Estimated by a model fitted to DFT

At the ML-estimated HSE06 level, a complex of the O-on-S substitution and one Al atom in place of a host Mo atom at nearest-neighbour separation in bulk 2H-MoS2 shows a binding energy (positive if they attract) (Fermi level at mid-gap) of 0.35 eV.

At the ML-HSE06 level, an extra, interstitial oxygen atom beside a manganese atom occupying an indium site in InGaZnO4 [P2/m] (an ordered alloy) shows a binding energy associated with Mn_In(+1) + O_i(0) → Mn_In–O_i(+1) of 0.47 eV.

According to ML-predicted HSE06, a nearest-neighbor pair of an extra, interstitial N atom and a Co_i interstitial in anatase TiO2 has a pair binding energy (Co_i(+2) + N_i(0) → Co_i–N_i(+2)) of 0.31 eV.

According to surrogate HSE06, the F_P-Ti_Ga pair in zinc-blende GaP has a binding energy of the pair in charge state +1 of 0.98 eV.

According to ML-predicted HSE06, a single C atom replacing O as a nearest neighbour of one Zr atom in place of a host Ge atom in α-quartz GeO2 has a pair binding energy (C_O(-2) + Zr_Ge(0) → C_O–Zr_Ge(-2)) of 0.47 eV.

At the ML-HSE06 level, the 1NN complex of Na on the B sublattice with substitutional Nb on the B site in bulk hexagonal BN shows a binding energy of the complex formed via Na_B(0) + Nb_B(+1) → Na_B–Nb_B(+1) of 2.98 eV.

At the ML-predicted HSE06 level, the F-on-O substitution next to F at a site normally held by O in Cu2O [Pn-3m] shows a binding energy with the Fermi level at the valence band's top of -0.44 eV.

At the ML-HSE06 level, a Be_C substitution paired with substitutional Te on the C sublattice in C [Fd-3m] shows a binding energy (positive if they attract) (Be_C(-1) + Te_C(+2) → Be_C–Te_C(+1)) of 4.53 eV.

According to estimated HSE06, a single Li atom replacing Hf with Al occupying one Hf site as its nearest neighbour in monoclinic HfO2 [P21/c] has a defect-pair binding energy for Al_Hf(0) + Li_Hf(0) → Al_Hf–Li_Hf(0) of 1.38 eV.

At the ML-estimated HSE06 level, a nearest-neighbor pair of Mg on the Ga site and substitutional Ga on the As sublattice in zinc-blende GaAs shows a neutral complex dissociation energy of 0.9 eV.

At the estimated HSE06 level, the nearest-neighbour pair of Li at a site normally held by W and substitutional Sn on the W site in bulk 2H-WS2 shows a charge-conserving binding energy for Li_W(0) + Sn_W(0) → Li_W–Sn_W(0) of 0.83 eV.

At the ML-estimated HSE06 level, the C_O-Co_i pair in periclase (MgO) shows a binding energy (positive if they attract) (C_O(-1) + Co_i(+1) → C_O–Co_i(0)) of 2.2 eV.

At the ML-predicted HSE06 level, Hf on Ga's site next to Y on Ga's site in alpha-GaN shows a complex binding energy for total charge +1 of 0.07 eV.

According to estimated HSE06, Sb substituting for Zr directly beside a single Y atom replacing Hf in Hf0.5Zr0.5O2 in hafnia's polar orthorhombic form, with Hf and Zr in alternate (001) planes has a binding energy for E_F pinned at the conduction band's bottom of -0.16 eV.

According to ML-HSE06, the nearest-neighbour pair of substitutional Mg on the Si site and the H_i defect in sinoite (Si2N2O) has a binding energy for all-neutral constituents of 5.03 eV.

According to surrogate hybrid DFT (HSE06), a vanadium-on-Si substitution paired with a vanadium-on-Si substitution in 4H-SiC has a binding energy E_b ((vanadium_Si–vanadium_Si)^{×} formed from vanadium_Si^{×} + vanadium_Si^{×}, positive if bound) of 0.48 eV.